Estimated by a model fitted to DFT

Compound & Symmetry & System & Method & Remark & Result \\
\hline
α-quartz SiO2 & P3_221 & Ag_Si–N_O center & ML-HSE & - & pair binding energy (isolated defects minus complex) for Ag_Si⁺¹ + N_O⁺¹ ⇌ (Ag_Si-N_O)⁺² 3.96 eV \\
4H-SiC & - & Be_C–Sb_C center & ML-HSE & - & pair binding energy (isolated defects minus complex) for Be_C⁻¹ + Sb_C⁺¹ ⇌ (Be_C-Sb_C)⁰ 1.1 eV \\
baddeleyite-type HfO2 & - & Be_i–Na_i center & ML-HSE & shallow levels aren't counted & E(+3/+1) - E_VBM 4.08 eV \\
diamond (C) & - & Si_C–F_i center & ML-predicted HSE & - & pair binding energy (isolated defects minus complex) for Si_C⁰ + F_i⁻¹ + h⁺ ⇌ (Si_C-F_i)⁰ 0.55 eV \\